At the ML-HSE level, monoclinic Y5Ru2O12 (C2/m, #12) shows a predicted VBM–CBM gap of 2.03 eV.
According to ML-r²SCAN, tetragonal SrCu2GeSe4 (I-42m, #121) (remark: without LO-TO splitting) has a top zone-centre optical mode of 265 cm⁻¹.
According to ML-HSE, V2O3(SeO4)2 (C2/c) has a high-frequency dielectric constant of 3.71.
At the ML-r2SCAN with HSE06 band edges level, Hf2Au on 4H-SiC(0001) (remark: this method failed a lab check) shows an n-type Schottky barrier of 1.21 eV.
At the ML-r²SCAN level, the (110) surface of In5Se8 (F-43m) shows a work function of 5.93 eV.
At the ML-r2SCAN on a learned potential's paths level, Cd migration by the vacancy mechanism in Cd2TiO4 (P4322) (charge: 2, path: the easiest) shows a migration barrier of 0.37 eV.
At the ML-r2SCAN+U level, orthorhombic CrNbO4 (Cmc2_1, #36) shows a compression modulus of 163 GPa.
At the ML-r2SCAN+rVV10 with HSE06 band edges level, C incorporated on the As sublattice in monoclinic Sr3Si2As4 (C2/c, #15) (in the growth that favours it most) (remark: further charges may be stable) shows a defect formation energy E^f for a mid-gap Fermi level of 2.69 eV.
According to ML-r2SCAN+rVV10, Ac (111) deposited on ZrSiO4 (100) (remark: this method failed a lab check) has an ideal work of separation (W_sep) of 1.43 J/m².
At the ML-r²SCAN level, cubic Sr2ScNbO6 (Fm-3m, #225) (at 300 K) shows a lattice contribution to thermal conductivity in the isotopically pure limit of 3.9 W/m·K.
At the ML-r2SCAN+U level, orthorhombic NiAlRhO4 (Immm, #71) (at 300 K) shows a lattice contribution to thermal conductivity in the isotopically pure limit of 50 W/m·K.
According to ML-r²SCAN, a neutral vacant O site in cubic NaSr7Sc4Nb4O24 (P-43m, #215) (O-rich) has an E_form of 0.20 eV.
According to ML-r²SCAN, U and Nb on each other's sites in UNb3 (R-3m) (charge: 0) has an energy required to interchange two atoms on nearby lattice sites of -0.04 eV.
At the ML-r2SCAN+U level, Mg2MnO3 (Pca21) shows a formation enthalpy of -2.66 eV atom⁻¹.
According to ML-HSE, a-SiYAlOx (Si:Y:Al = 47:29:24) (remark: a learned potential made the glass) has a predicted bandgap energy with band tails included of 5.72 eV.
At the ML-r²SCAN level, La3VBi3O12 (I-4m2) shows a predicted VBM–CBM gap of 0.00 eV.
According to ML-HSE, a-As–Sb–S (25 at.% As, 9 at.% Sb and 66 at.% S) (remark: a learned potential made the glass) has a predicted band gap (tail states excluded) of 2.50 eV.
According to ML-r²SCAN, RhSi on 6H-SiC(0001) has an interfacial energy γ of 1.74 J/m².
At the ML-HSE06 with spin–orbit coupling level, the In0.3125Al0.6875As0.8125P0.1875/AlAs0.0625P0.75Sb0.1875 heterojunction, strained to GaAs0.375P0.625 (001) (remark: this method failed a lab check) shows a hole barrier from In0.3125Al0.6875As0.8125P0.1875 into AlAs0.0625P0.75Sb0.1875 of 0.13 eV.
At the ML-r²SCAN level, Cd on In2AsP(110) shows an interfacial energy γ of 0.49 J/m².
According to an ML model of a dielectric-dependent hybrid with spin–orbit coupling, K0.5Na0.5TaO3/K0.5Na0.5Ta0.5Sb0.5O3 on LaAlO3(001) (remark: this method failed a lab check) has an electron barrier from K0.5Na0.5TaO3 into K0.5Na0.5Ta0.5Sb0.5O3 of 1.21 eV.
At the ML-HSE level, a-TiMgSiOx (Ti:Mg:Si = 43:29:28) (remark: a learned potential made the glass) shows a predicted bandgap energy with band tails included of 4.31 eV.
At the ML-r2SCAN with HSE06 band edges level, C incorporated on the O sublattice in monoclinic K3La(PO4)2 (P2_1, #4) (remark: further charges may be stable) shows a charge-state transition level (0/-1) referenced to the VBM of 3.86 eV.
According to ML-r2SCAN+rVV10 with HSE06 band edges, the Mg (0001)/1L HfS2 junction (remark: this method failed a lab check) has an n-type Schottky barrier of 0.26 eV.